- Hg1 La2 Sc1 [P4mm]: ML-r2SCAN formation energy -0.25 eV/atom